Neural-network predictions for materials that may not exist:

When triclinic Tl₃ScTe₂Se₂ (P1) (at a temperature of 300 K) is calculated with ML-r2SCAN, the median mean free path (MFP) of heat-conducting phonons is 5.5 nm.

We ran ML-r²SCAN+rVV10 on Li2SrSiS4 (I-42m) (at 300 K) and found that its median mean free path (MFP) of heat-conducting phonons is 21.7 nm.

When orthorhombic ZnNiHf₂O₆ (Cmmm) (at a temperature of 300 K) is calculated with ML-r²SCAN+U, the median mean free path (MFP) of heat-conducting phonons is 34.5 nm.

When tetragonal LaAgOSe (P4/nmm) (at a temperature of 300 K) is calculated with ML-r2SCAN, the median mean free path (MFP) of heat-conducting phonons is 2.61 nm.